Compound, Method, Electron barrier [eV]
interface between Ag(111) and MgAl2O4(001) (spinel structure), ML-r²SCAN+rVV10 with HSE06 band edges, 3.26
interface between CoAl(110) and CaZrO3(001) (orthorhombic perovskite structure), ML-r²SCAN+rVV10 with HSE06 band edges, 1.75
interface between Pb(001) and Si3N4(0001) (β-silicon nitride structure), ML-r²SCAN+rVV10 with HSE06 band edges, 3.75
interface between V(110) and Sc2Si2O7(110) (thortveitite structure), ML-r²SCAN+rVV10 with HSE06 band edges, 1.52
interface between Cu(111) and LaOCl(001) (matlockite structure), ML-r²SCAN+rVV10 with HSE06 band edges, 1.83
interface between CuZn(110) and Y2SiO5(001) (X2 oxyorthosilicate structure), ML-r²SCAN+rVV10 with HSE06 band edges, 3.22
interface between Ga(010) and LiYF4(112) (scheelite structure), ML-r²SCAN+rVV10 with HSE06 band edges, 4.12
interface between CuPd(110) and MgTiO3(0001) (ilmenite structure), ML-r²SCAN+rVV10 with HSE06 band edges, 2.39
Sn(100) on SnO2(110) (rutile structure), ML-r²SCAN+rVV10 with HSE06 band edges, -0.42
interface between Pb(111) and LaOCl(001) (matlockite structure), ML-r²SCAN+rVV10 with HSE06 band edges, 1.47
interface between Ag(001) and SiO2(001) (α-cristobalite structure), ML-r²SCAN+rVV10 with HSE06 band edges, 3.43
CuZn(110) on SiO2(100) (rutile structure), ML-r²SCAN+rVV10 with HSE06 band edges, 2.44